Pd17Y2Sr5 [Cmm2, No. 35] by ML-r2SCAN => smallest principal Drude plasma energy ħω_p 2.32 eV